Neural-network predictions for real and hypothetical materials

* orthorhombic LuGa₃O₆ (space group Ibam, #72): ML-DFT (r2SCAN) electronic permittivity by r2SCAN 3.86
* orthorhombic BeAl₄O₇ (space group Fdd2, #43): ML-hybrid DFT (HSE06) electronic permittivity 2.56
* hexagonal Nd₂Si₃O₉ (space group P6₃/mcm, #193): ML-hybrid DFT (HSE06) electronic permittivity 2.78
* triclinic YMn₃CoF₁₅ (space group P1, #1): ML-hybrid DFT (HSE06) electronic permittivity 2.44
* rhombohedral Y₃InN₄ (space group R3̄m, #166): ML-hybrid DFT (HSE06) electronic permittivity 7.17
* Hf15VO32 (space group P1): ML-hybrid DFT (HSE06) electronic permittivity 4.35
* monoclinic Tl₂ZrSnTe₄ (space group P2/c, #13): ML-DFT (r2SCAN) electronic permittivity by r2SCAN 17.4
* TiSn2S6 (space group P-31m): ML-DFT (r2SCAN) electronic permittivity by r2SCAN 8.8